# Neural-network predictions for materials that may not exist (not calculations)

The (001) surface of CsAsBrF3 (P-1) (from the bulk band edges) was studied in ML-r2SCAN, where its ionization energy equals 6.50 eV.
Within ML-PBEsol, orthorhombic Ta4Mn3Co8 (Cmcm) is found to have a room-temperature resistivity of 83 uOhm cm.
The Al–Ir exchange defect in monoclinic Ir3Al5 (C2/c) (charge: 0) was studied in ML-r2SCAN, where its formation energy of a close antisite pair equals 2.27 eV.
the andalusite-type Al2SiO5(101)–Pt(111) interface was studied in ML-r²SCAN+rVV10 with HSE06 band edges, where its Φ_Bn equals 3.68 eV.